Surrogate-model predictions

Formula & Method & Remark & Interfacial work of separation [J/m2] \\
\hline
Nb$_{3}$Si$_{2}$ (110)/Ca$_{2}$Sn (100) stack & ML-r2SCAN+rVV10 & this method failed a lab check: work of separation & 1.96 \\
Fm-3m Cs2SnCl6(110) on Pbcn Rh2O3(010) & ML-r2SCAN+rVV10 & - & 0.57 \\